crystal; functional; remark; Young's modulus [GPa]
Ga₁₃Te₂₀Se₆₇ glass; ML-r2SCAN+rVV10; a learned potential made the glass; 18.2
Si₅₀B₁₈C₂₃H₉ glass (at.%, 2.386 g/cm3); ML-r2SCAN+rVV10; a learned potential made the glass; 159